formula  symmetry  case  theory  result
nickel tungsten oxide Ni$_{2}$W$_{3}$O$_{8}$  P6$_{3}$mc  -  ML-r²SCAN, of the electrons alone, at long wavelengths  linear birefringence 0.519
Tb6Nb9Ge12AsRu4  R-3m  -  ML-r²SCAN  cohesion energy 5.70 eV per atom
Y$_{2}$Pt$_{2}$In intermetallic  P4/mbm  -  ML-r²SCAN  visible light transmittance of a 10 nm film 32.8 %
Zr$_{3}$Ga$_{4}$Ag$_{6}$Au$_{6}$S$_{18}$  C2/m  temp. 300 K  ML-r²SCAN  four-phonon percentage of the total scattering rate of heat-carrying phonons 24.5